# Learned estimates of DFT results for materials that may not exist (not simulated directly)

Li₃Sb(110)/tetragonal ZrO₂(101) interface / ML-r²SCAN+rVV10 (remark: this method failed a lab check) / work of separation per unit area: 1.0 J/m^2
InF₃(0001)/SnNb₂O₆(001) interface / ML-r²SCAN+rVV10 (remark: this method failed a lab check) / work of separation per unit area: 1.2 J/m^2
LuNbO₄(010)/PbTi₃O₇(101) interface / ML-r²SCAN+rVV10 (remark: this method failed a lab check) / work of separation per unit area: 1.1 J/m^2
VB(001)/ScPdSb(110) interface / ML-r²SCAN+rVV10 (remark: this method failed a lab check) / work of separation per unit area: 2.8 J/m^2
I41/amd Sn(101) on I4/mmm ZrCl2(112), fit 3 / ML-r²SCAN+rVV10 (remark: this method failed a lab check) / work of separation per unit area: 0.5 J/m^2
SiTe₂(0001)/LaZn₅(101̄0) interface / ML-r²SCAN+rVV10 (remark: this method failed a lab check) / work of separation per unit area: 1.8 J/m^2
Ga₃PO₇(112̄0)/HfGeO₄(001) interface / ML-r²SCAN+rVV10 (remark: this method failed a lab check) / work of separation per unit area: 1.5 J/m^2
Pnnm RuP2(101) on Fm-3m NbN(100) / ML-r²SCAN+rVV10 (remark: this method failed a lab check) / work of separation per unit area: 2.5 J/m^2
In₄Sn₃O₁₂(011̄)/InP(110) interface / ML-r²SCAN+rVV10 (remark: this method failed a lab check) / work of separation per unit area: 1.2 J/m^2
ErAs(100)/ZrOSe(100) (P2₁3) interface / ML-r²SCAN+rVV10 (remark: this method failed a lab check) / work of separation per unit area: 1.5 J/m^2
Pt₂Si(112)/LaRhO₃(100) interface, coincidence cell 2 / ML-r²SCAN+rVV10 (remark: this method failed a lab check) / work of separation per unit area: 2.3 J/m^2
CuAl₂(110)/Pd₂Si(101̄0) interface / ML-r²SCAN+rVV10 (remark: this method failed a lab check) / work of separation per unit area: 3.1 J/m^2
Pm-3m ScPd3(100) on F-43m YNiSb(110) / ML-r²SCAN+rVV10 (remark: this method failed a lab check) / work of separation per unit area: 2.9 J/m^2
Ni(100)/MgAs₄(100) interface / ML-r²SCAN+rVV10 (remark: this method failed a lab check) / work of separation per unit area: 2.3 J/m^2
Sr₂TiO₄(001)/Li₃As(101̄1) interface / ML-r²SCAN+rVV10 (remark: this method failed a lab check) / work of separation per unit area: 1.1 J/m^2
SrNbO₃(010)/PrBr₃(101̄0) interface / ML-r²SCAN+rVV10 (remark: this method failed a lab check) / work of separation per unit area: 0.6 J/m^2
Zr₅Te₄(110)/CaGa₂As₂(112̄0) interface / ML-r²SCAN+rVV10 (remark: this method failed a lab check) / work of separation per unit area: 0.8 J/m^2
CaCrO₄(100)/orthorhombic BaTiO₃(100) interface, coincidence cell 2 / ML-r²SCAN+rVV10 (remark: this method failed a lab check) / work of separation per unit area: 0.9 J/m^2
NdRhO₃(001)/YBO₃(100) interface, coincidence cell 2 / ML-r²SCAN+rVV10 (remark: this method failed a lab check) / work of separation per unit area: 1.9 J/m^2
NaLuS₂(101̄4)/ZrRu(100) interface / ML-r²SCAN+rVV10 (remark: this method failed a lab check) / work of separation per unit area: 2.0 J/m^2
VIr₃(100)/Ni₃Se₂(101̄1) interface / ML-r²SCAN+rVV10 (remark: this method failed a lab check) / work of separation per unit area: 3.0 J/m^2
Pm-3m LaCd(111) on P42/mnm TiO2(101) / ML-r²SCAN+rVV10 (remark: this method failed a lab check) / work of separation per unit area: 2.0 J/m^2
Ag(111)/CaIr₂P₂(101̄0) interface / ML-r²SCAN+rVV10 (remark: this method failed a lab check) / work of separation per unit area: 1.7 J/m^2
Si(111)/Na₂S(110) interface / ML-r²SCAN+rVV10 (remark: this method failed a lab check) / work of separation per unit area: 1.2 J/m^2
LaYO₃(100)/Au₂O₃(110) interface / ML-r²SCAN+rVV10 (remark: this method failed a lab check) / work of separation per unit area: 2.5 J/m^2
NdMg₂(100)/Zr(101̄0) interface / ML-r²SCAN+rVV10 (remark: this method failed a lab check) / work of separation per unit area: 2.5 J/m^2
Im-3m Mo(110) on Fd-3m CaAl2O4(110) / ML-r²SCAN+rVV10 (remark: this method failed a lab check) / work of separation per unit area: 1.5 J/m^2
Ag(100)/TaSi₂(101̄0) interface / ML-r²SCAN+rVV10 (remark: this method failed a lab check) / work of separation per unit area: 2.4 J/m^2
Pnma Co2Si(001) on Pm-3m TbZn(100), fit 4 / ML-r²SCAN+rVV10 (remark: this method failed a lab check) / work of separation per unit area: 3.8 J/m^2
CaTe(100)/PrNbO₄(221̄) interface / ML-r²SCAN+rVV10 (remark: this method failed a lab check) / work of separation per unit area: 0.9 J/m^2
Fm-3m TiN(100) on P4/mmm TiGaN2(001) [rock salt (100)] / ML-r²SCAN+rVV10 (remark: this method failed a lab check) / work of separation per unit area: 3.0 J/m^2
hexagonal La(0001)/CdP₂(100) interface, coincidence cell 2 / ML-r²SCAN+rVV10 (remark: this method failed a lab check) / work of separation per unit area: 1.9 J/m^2